- Ni5Nb3 (space group P4/mmm), (102) surface: ML-DFT (r2SCAN) work function 4.43 eV
- DyCu2Ge2 (space group No. 139): ML-DFT (r2SCAN) shear modulus 62 GPa